Surrogate-model predictions

ML-r2SCAN+rVV10 run on C2/m CuAl(11-2) grown on P6/mmm HfB2(10-11) finished: work of interfacial separation = 3.3 J m-2
ML-r2SCAN+rVV10 run on R-3c LaCuO3(11-20) grown on Cmce BaSiN2(010) (remark: this method failed a lab check: work of separation) finished: work of interfacial separation = 1.3 J m-2
ML-r2SCAN+rVV10 run on Cmcm Fe3Al2Si4(001) grown on P-3m1 MgCl2(0001) (remark: this method failed a lab check: work of separation) finished: work of interfacial separation = 0.4 J m-2
ML-r2SCAN+rVV10 run on I4/mmm NbPd3(101) on Ama2 Sr2SnS4(100) (remark: this method failed a lab check: work of separation) finished: work of interfacial separation = 1.6 J m-2
ML-r2SCAN+rVV10 run on Pm-3m TbMg(111) grown on Pm-3m TiIr3(110) finished: work of interfacial separation = 4.1 J m-2
ML-r2SCAN+rVV10 run on C2/m Ni3Sn4(001) grown on Pm-3m TmMg(100) finished: work of interfacial separation = 2.9 J m-2
ML-r2SCAN+rVV10 run on P42/n Zr3Ge(100) grown on Fm-3m YB12(100) finished: work of interfacial separation = 4.9 J m-2
ML-r2SCAN+rVV10 run on P63/mcm Zr5Si3(10-10) grown on Fm-3m SrO(100) (remark: this method failed a lab check: work of separation) finished: work of interfacial separation = 1.3 J m-2
ML-r2SCAN+rVV10 run on I4/mmm Gd2BiO2(001) on P4/nmm LaCuOSe(102) (remark: this method failed a lab check: work of separation) finished: work of interfacial separation = 1.6 J m-2
ML-r2SCAN+rVV10 run on C2/m Nb6C5(11-1) grown on Pm-3m TbHg(111) finished: work of interfacial separation = 3.2 J m-2
ML-r2SCAN+rVV10 run on P63/mcm Zr5Ge3(10-10) grown on Pnma SrZrO3(001) (remark: this method failed a lab check: work of separation) finished: work of interfacial separation = 2.4 J m-2
ML-r2SCAN+rVV10 run on Fm-3m Ag(100) grown on Im-3m Nb(100) finished: work of interfacial separation = 2.7 J m-2
ML-r2SCAN+rVV10 run on P63/mmc Os(10-10) grown on Fm-3m LiI(111) (remark: this method failed a lab check: work of separation) finished: work of interfacial separation = 0.8 J m-2
ML-r2SCAN+rVV10 run on P63/mmc Ho(0001) on Pmmn Cu3Sn(100) finished: work of interfacial separation = 2.8 J m-2
ML-r2SCAN+rVV10 run on P63/mmc Ta3AlC2(0001) grown on R-3m PtCoO2(0001) finished: work of interfacial separation = 7.5 J m-2
ML-r2SCAN+rVV10 run on R-3m SrSn2As2(0001) on C2/m NbSb2(10-1) finished: work of interfacial separation = 0.6 J m-2
ML-r2SCAN+rVV10 run on F-43m ZnSe(111)B grown on R-3m KTbS2(0001) finished: work of interfacial separation = 0.7 J m-2
ML-r2SCAN+rVV10 run on I4/mcm Ta2B(001) grown on I41/amd Mo2N(001) finished: work of interfacial separation = 5.5 J m-2
ML-r2SCAN+rVV10 run on Fm-3m Cu(111) grown on Pnnm Ti2Se(100) finished: work of interfacial separation = 2.7 J m-2
ML-r2SCAN+rVV10 run on Fd-3m ZnGa2O4(110) grown on R-3 Ba2BiSbO6(11-20) finished: work of interfacial separation = 1.9 J m-2
ML-r2SCAN+rVV10 run on Fd-3m LuRh2(100) grown on R-3c PrAlO3(11-20) (remark: this method failed a lab check: work of separation) finished: work of interfacial separation = 2 J m-2
ML-r2SCAN+rVV10 run on R-3c TeO3(01-12) grown on P3121 GaAsO4(01-12) finished: work of interfacial separation = 1.8 J m-2
ML-r2SCAN+rVV10 run on Fm-3m LaTe(100) grown on P-6m2 MoP(10-11) finished: work of interfacial separation = 2 J m-2
ML-r2SCAN+rVV10 run on Fd-3m Pd13Te3(100) grown on P42/mnm MgSb2O6(100) (remark: this method failed a lab check: work of separation) finished: work of interfacial separation = 1.4 J m-2
ML-r2SCAN+rVV10 run on P63/mmc Os(0001) grown on I41/amd MoB(001) finished: work of interfacial separation = 5.4 J m-2
ML-r2SCAN+rVV10 run on I41/amd Sn(101) grown on Fm-3m SrF2(110) (remark: this method failed a lab check: work of separation) finished: work of interfacial separation = 0.3 J m-2
ML-r2SCAN+rVV10 run on Fm-3m TiC(100) on R-3m Ba2PCl(10-14) (remark: this method failed a lab check: work of separation) finished: work of interfacial separation = 0.8 J m-2
ML-r2SCAN+rVV10 run on P-3m1 Ag2F(10-10) grown on Pnnm RuP2(101) (remark: this method failed a lab check: work of separation) finished: work of interfacial separation = 1.8 J m-2
ML-r2SCAN+rVV10 run on P63/mmc Lu(10-10) grown on I4/mcm Zr2Ni(101) finished: work of interfacial separation = 2.9 J m-2
ML-r2SCAN+rVV10 run on I41md TaP(103) grown on P-1 HfZrO4(001) [baddeleyite (001)] (remark: this method failed a lab check: work of separation) finished: work of interfacial separation = 1.1 J m-2
ML-r2SCAN+rVV10 run on P-3m1 Ag2BaS2(10-11) grown on P63/mmc WS2(0001) finished: work of interfacial separation = 0.5 J m-2
ML-r2SCAN+rVV10 run on Im-3m W(100) on I4/mmm Pr2O2Te(101) (remark: this method failed a lab check: work of separation) finished: work of interfacial separation = 1.8 J m-2